Approximate values from a learned model for known or invented materials:

## SnRb4GeSi2(110) surface [#82], from the bulk band edges
ML-DFT (r2SCAN) results
ionization potential: 2.4 eV

## GaSb(110) covered by PdTe
ML-r²SCAN with HSE06 band edges results
remark: this method failed a lab check
electron barrier: 0.5 eV

## tetragonal Si3Ge(110) [diamond structure (100)]/orthorhombic Sb2Se3(100)
ML-r²SCAN+rVV10 with HSE06 band edges results
valence offset (film less substrate): 0.5 eV

## cubic BaZrO3(110) on top of half-Heusler ThNiSn(110)
ML-r²SCAN+rVV10 results
remark: this method failed a lab check
work of separation: 1.9 J/m²